Machine-learning estimates, not calculations

[estimated DFT-HSE06] orthorhombic hafnium dioxide [Pca2_1], Mg_{Hf}-Cr_{i} complex: binding energy of the complex (energy released on pairing) for Mg_{Hf}[2-] + Cr_{i}[-] -> (Mg_{Hf}-Cr_{i})[3-] = 0.07 eV